Surrogate-model predictions (not first-principles results):

With ML-r2SCAN+rVV10, we obtain for amorphous KSiNaPOx (K:Si:Na:P = 39:28:18:15) (remark: a learned potential made the glass) an energy of formation of -2.56 eV atom⁻¹.
With ML-r2SCAN+rVV10 with HSE06 band edges, we obtain for the cubic La2O3(110)/Pb2ZrTiO6(110) [perovskite (100)] heterointerface a valence band step from the substrate to the film of -0.78 eV.
Calculations on the (100) surface of TlNdP2S7 (P21/c) (from the bulk band edges) with ML-r2SCAN+rVV10 (remark: 4f levels left out) yield an ionization potential of 6.13 eV.
With ML-r2SCAN with HSE06 band edges, we obtain for F on S's site in SrHfS3 (Pnma) (remark: further charges may be stable) a transition level ε(1+/0) measured from the VBM of 2.30 eV.
With ML-RPBE, we obtain for the (110) surface of ZrO2 (P42/mnm) a H adsorption energy (RPBE) of 0.84 eV.
Calculations on KTaO3/Ba0.5Sr0.5ZrO3 on SrTiO3(001) with an ML model of a dielectric-dependent hybrid + spin-orbit coupling (remark: this method failed a lab check) yield a conduction band step from the first layer to the second layer of 1.61 eV.
With ML-r2SCAN+rVV10, we obtain for the CHf2O(10-14) surface (R-3m, no. 166) a vacuum work function of 2.44 eV.
With ML-r2SCAN+rVV10, we obtain for ZrN(100) deposited on Sr3SiO5(101) (remark: this method failed a lab check) an ideal work of separation (W_sep) of 1.31 J/m².
With ML-DFT-r2SCAN, we obtain for ZrSi on GaN(000-1) an areal energy density of the interface of 0.62 J/m².
With an ML model of the study of a defect (r2SCAN, against HSE06's band edges), we obtain for a lithium interstitial in ordered Cd0.75Zn0.25Te (I-42m, no. 121) (remark: further charges may be stable) a defect formation energy at mid-gap under the most favorable growth conditions of 0.20 eV.
Calculations on the Ba2O2Ti(11-2) surface (C2/c, no. 15) with ML-r2SCAN+U yield an ionization potential of 2.23 eV.
Calculations on a hydrogen interstitial in hübnerite (manganese(II) tungstate) with ML-r2SCAN with HSE06 band edges (remark: further charges may be stable) yield a transition level ε(1+/0) measured from the VBM of 2.78 eV.
Calculations on La3YGa4O12 (R3c) with ML-DFT-r2SCAN yield a shear modulus G of 81 GPa.
Calculations on Ti on Ge's site in GeO2 (P3121) with ML-DFT-HSE06 (remark: further charges may be stable) yield a transition level ε(1+/0) measured from the VBM of 0.54 eV.
Calculations on CsBe4As3 (P4/mmm) with ML-r2SCAN+rVV10 yield a bulk modulus B of 52 GPa.
With ML-r2SCAN with HSE06 band edges, we obtain for Al on Hf's site in Hf3SiO8 (I-42m) (remark: further charges may be stable) a transition level ε(0/1-) measured from the VBM of 0.96 eV.